Source of all values: a machine-learned model estimating the named method's output, not calculations or measurements. Some random noise has been added.

Modelling the Mo(110)/Ga2O3(100) (β-gallia structure) junction incorporating an amount of magnesium equivalent to 2/3 ML (remark: this method failed a lab check: a work of adhesion's change between two substrates) with estimated r2SCAN+rVV10, one finds that the impurity-modified work of separation is 2.1 J m-2.
The estimated r2SCAN+rVV10 work of separation (relaxed, with the impurity staying on whichever surface gives the lower energy) for TiN(001) bonded to Si2N2O(110) (sinoite type) with fluorine at 8.7 atoms per nm² in between (remark: this method failed its lab check) is about 1.50 J m-2.
The entry for Nb(110) on Ta-terminated Ta2B(001) (CuAl2 type) with a sheet density of 1.2e15 aluminum atoms per cm² where the two meet (remark: not checked against measurements) records the estimated r2SCAN relaxed separation work as about 3.7 J m-2.
The estimated r2SCAN+rVV10 relaxed work of adhesion for YOF(0001) (rhombohedral oxyfluoride type) covered first with 1/2 ML of magnesium and then with RuAl(110) (remark: this method failed a lab check: a work of adhesion's change between two substrates) is about 0.74 J m-2.
For an overlayer of Ir(001) on Nb2C(01-11) (anti-CdI2 type) with an amount of chromium equivalent to 0.17 ML at the buried interface (remark: this method has passed no lab check, and failed one on pairs that react), the estimated r2SCAN+rVV10 interfacial work of separation is about 5.09 J m-2.
The predicted work of separation (relaxed, with the impurity staying on whichever surface gives the lower energy) for an overlayer of Sb(0001) on Hf-terminated HfB2(0001) (aluminium diboride type) with an amount of hydrogen equivalent to 1.29 ML at the buried interface (remark: not checked against measurements), using estimated r2SCAN, is 0.98 J m-2.
For the relaxed work of separation (cost per unit area of detaching the film, with the impurity on the more favourable face) of the Ga(010)/WSi-terminated W5Si3(110) (W5Si3 type) stack with 3.0 atoms of zirconium per square nanometre between the layers (remark: this method has passed no lab check, and failed one on pairs that react), estimated r2SCAN+rVV10 yields 3.4 J m-2.
The estimated r2SCAN value of the relaxed work of separation for ZnO(10-10) (wurtzite type) coated with Pd(001), with sulfur at a coverage of 0.27 ML at the boundary (remark: not checked against measurements) is 0.4 J m-2.
With the estimated r2SCAN functional, the relaxed separation energy per unit area for an interface holding manganese impurities at 2.0e14 cm⁻² between Ag(001) and ZnO(10-10) (wurtzite type) (remark: not checked against measurements) works out to 1.2 J m-2.
We report the estimated r2SCAN interfacial work of separation (both surfaces relaxed, impurity retained by the one that binds it more strongly) for an overlayer of NiAl(110) on TaN(11-20) (ε-TaN structure) with a sheet density of 2.9e14 aluminum atoms per cm² at the buried interface (remark: not checked against measurements) as 1.0 J m-2.
The estimated r2SCAN+rVV10 result for the relaxed film-substrate work of separation of Pd(001)/TiO2(110) (rutile structure) with hydrogen at 0.14 monolayer coverage between film and substrate (remark: this method failed a lab check: a work of adhesion's change between two substrates) is 1.2 J m-2.
